Surrogate-model predictions

Task: estimate the estimated r²SCAN+rVV10 result for an orthorhombic V2B3(111)/rhombohedral RbLaS2(10-14) junction (remark: this method failed a lab check: work of separation).
Answer: separation work 1.03 J/m²

Task: estimate the estimated r²SCAN+rVV10 result for Fm-3m ScS(100) on Pm-3m MgPd(111).
Answer: separation work 1.84 J/m²

Task: estimate the estimated r²SCAN+rVV10 result for a cubic CoSi(110)/tetragonal MgF2(100) junction (remark: this method failed a lab check: work of separation).
Answer: separation work 0.28 J/m²

Q: What does estimated r²SCAN+rVV10 give for a tetragonal SnF4(001)/cubic Ba2MgWO6(100) junction?
A: The separation work is 0.68 J/m².

Q: What does estimated r²SCAN+rVV10 give for a WC-type MoP(10-11)/orthorhombic Sc2Te3(001) junction (remark: this method failed a lab check: work of separation)?
A: The separation work is 1.5 J/m².

Q: What does estimated r²SCAN+rVV10 give for a hexagonal C(0001)/monoclinic CuAl(11-2) junction?
A: The separation work is 0.49 J/m².

Q: What does estimated r²SCAN+rVV10 give for a D03 Fe3Si(110)/AlB2-type YbSi2(10-11) junction?
A: The separation work is 2.67 J/m².

Task: estimate the estimated r²SCAN+rVV10 result for an orthorhombic Pd2B(101)/perovskite Ti3AlC(111) junction.
Answer: separation work 4.32 J/m²

Task: estimate the estimated r²SCAN+rVV10 result for a cubic Rb2O(100)/kesterite Cu2ZnSnS4(100) junction.
Answer: separation work 0.66 J/m²

Q: What does estimated r²SCAN+rVV10 give for a cubic Nb3Al2C(110)/tetragonal HfO2(100) junction (remark: this method failed a lab check: work of separation)?
A: The separation work is 1.96 J/m².

Q: What does estimated r²SCAN+rVV10 give for RuAl(110) in contact with Sr-terminated SrHfO3(010) (remark: this method failed a lab check: a work of adhesion's change between two substrates)?
A: The ideal work of separation (W_sep) is 0.95 J/m².

Task: estimate the estimated r²SCAN+rVV10 result for a fcc Pt(111)/SiO2(101) [P41212] junction (remark: this method failed a lab check: work of separation).
Answer: separation work 1.75 J/m²

Q: What does estimated r²SCAN+rVV10 give for a tetragonal Pd4S(110)/orthorhombic Na2PtO2(011) junction (remark: this method failed a lab check: work of separation)?
A: The separation work is 1.3 J/m².

Q: What does estimated r²SCAN+rVV10 give for Pnma PtSi(101) on Im-3m W(110)?
A: The separation work is 4.07 J/m².

Task: estimate the estimated r²SCAN+rVV10 result for a cubic LaNi2(111)/tetragonal Sr4As2O(110) junction (remark: this method failed a lab check: work of separation).
Answer: separation work 1.09 J/m²

Q: What does estimated r²SCAN+rVV10 give for a rhombohedral Bi2Te3(0001)/trigonal HfSe2(0001) junction?
A: The separation work is 0.23 J/m².

Task: estimate the estimated r²SCAN+rVV10 result for a tetragonal NiSi3P4(100)/tetragonal CaMoO4(001) junction.
Answer: separation work 0.49 J/m²

Task: estimate the estimated r²SCAN+rVV10 result for a trigonal Ti3O(10-11)/cubic V3Sb(110) junction.
Answer: separation work 5.12 J/m²

Q: What does estimated r²SCAN+rVV10 give for a Chevrel-phase Mo3Te4(01-12)/rhombohedral CdCl2(0001) junction (remark: this method failed a lab check: work of separation)?
A: The separation work is 0.13 J/m².

Q: What does estimated r²SCAN+rVV10 give for Fd-3m YIr2(110) on P63mc AlN(11-20) (remark: this method failed a lab check: work of separation)?
A: The separation work is 2.32 J/m².

Q: What does estimated r²SCAN+rVV10 give for P63mc AlN(10-10) on C2/m GaTe(20-1)?
A: The separation work is 0.35 J/m².

Task: estimate the estimated r²SCAN+rVV10 result for Fm-3m NaBr(110) on Pnma BaBr2(100).
Answer: separation work 0.25 J/m²

Task: estimate the estimated r²SCAN+rVV10 result for Imma BaAg2(121) on Cmcm ZrSi2(001).
Answer: separation work 1.51 J/m²

Q: What does estimated r²SCAN+rVV10 give for a cubic ThN(111)/rhombohedral RbSmO2(0001) junction (remark: this method failed a lab check: work of separation)?
A: The separation work is 0.55 J/m².